a-Te77Ta14Ge9
functional: ML-HSE06
remark: a learned potential made the glass
predicted bandgap without tail states: 1.3 eV

SrLaAgHgO4 in Pm
functional: ML-r2SCANh
ε(0): 10